InAg4Ca (F-43m) | ML-r2SCAN | universal anisotropy index 0.31
SnNi3La2 (P63/mmc) | ML-r2SCAN | universal anisotropy index 0.62
Ga2YLaO6 (Pmn21) | ML-r2SCAN+rVV10 | universal anisotropy index 0.132
Sn2MgSr3 (P4/mmm) | ML-r2SCAN | universal anisotropy index 0.60
La5SbS4 (I4/mmm) | ML-r2SCAN+rVV10 | universal anisotropy index 2.17
Ni2CoZr3P6O24 (P1) | ML-r2SCAN+U | universal anisotropy index 0.62
PtCo2Nb3 (P4/mmm) | ML-r2SCAN | universal anisotropy index 1.19
RhSr (Cmcm) | ML-r2SCAN | universal anisotropy index 0.74
DyZn4Cd (F-43m) | ML-r2SCAN | universal anisotropy index 0.63
CaMgRh2In4 (Amm2) | ML-r2SCAN | universal anisotropy index 1.70
Zn16Sc2Ge (R3m) | ML-r2SCAN | universal anisotropy index 0.073
Na2CuO4H4 (Pna21) | ML-r2SCAN | universal anisotropy index 0.29
B10H8MnN14 (P-1) | ML-r2SCAN+rVV10 | universal anisotropy index 10.0
Mg5Se4Te (R3m) | ML-r2SCAN+rVV10 | universal anisotropy index 0.70
BaAu4Ir6 (P-6m2) | ML-r2SCAN | universal anisotropy index 0.283
NiGeTe3 (R-3) | ML-r2SCAN+rVV10 | universal anisotropy index 3.8
Ba4HfFePt2Se2O17 (C2) | ML-r2SCAN+U | universal anisotropy index 0.87
SnZnSe (P3m1) | ML-r2SCAN+rVV10 | universal anisotropy index 2.12
Tb3ScAl7NiIr3 (Cm) | ML-r2SCAN | universal anisotropy index 0.80
KAsSe3 (P21/c) | ML-r2SCAN+rVV10 | universal anisotropy index 2.16
InS (Fm-3m) | ML-r2SCAN | universal anisotropy index 0.69
LuMoN3 (P21/m) | ML-r2SCAN | universal anisotropy index 1.07
Cu9Al3Y8Ca4 (P-3m1) | ML-r2SCAN | universal anisotropy index 0.41
Ra4Ag2O7 (I4/mmm) | ML-r2SCAN+U | universal anisotropy index 0.63
Pt6TiYCr (P42nm) | ML-r2SCAN+U | universal anisotropy index 0.46
AcSr2SiN (C2/c) | ML-r2SCAN | universal anisotropy index 0.30
Ca2IrPdAl4 (Amm2) | ML-r2SCAN | universal anisotropy index 0.91
Sc3NiIn5 (P-62m) | ML-r2SCAN | universal anisotropy index 0.34
Bi3RuPt (R32) | ML-r2SCAN+rVV10 | universal anisotropy index 0.73
NbMoIr6 (P-6m2) | ML-r2SCAN | universal anisotropy index 0.081
SnCdAsN (Pm) | ML-r2SCAN+rVV10 | universal anisotropy index 0.65
CdCuP2O8 (P1) | ML-r2SCAN+U | universal anisotropy index 2.55